Machine-learning estimates, not calculations

α-quartz SiO2, Br_O-Ga_Si pair by ML-predicted HSE06 (remark: shallow levels aren't counted) => transition level above valence band (0/-2) 6.76 eV